Estimates, from a fitted model

Columns: ML-estimated volume modulus [GPa]; ML-estimated highest zone-centre phonon frequency [cm⁻¹]
Cl1 Rh1 S1 (#156): 43.7, 422
YSi2B2: 132, 754
Ni2Mo3C0.2N0.8 (#213): 342, 581
Cu3 Fe1 O16 V8: 175, 726
Ag2P3S: 58, 500
LiCa4(GaN2)3: 109, 756
ErCl3O9: 28.8, 1121
Al1 C2 Hf3: 170, 613
LaRh4Ge12: 120, 277
Er6 Mn2 Se11: 62, 226
Rh0.388V0.582Sb2: 106, 263
BOF: 15.9, 1519
Cr2 Ge1 O4: 133, 722
MgNa3(RhO3)2 (C2/m): 113, 575
ordered Ta3Al0.5Ga0.5C2: 239, 696
Fe1 Sn1 Te1: 60, 226
Er1 Mo1: 102, 204
Fe2GaAl: 155, 338
Mn3 O8 Si1: 193, 838
Hf1 S1 Sn1: 120, 292
Br11 Cs2 La3: 17.6, 165
Ag1 H6 Pt2: 76, 1742
Ca1 Ge1 Pt3: 139, 263
GdIr3: 200, 230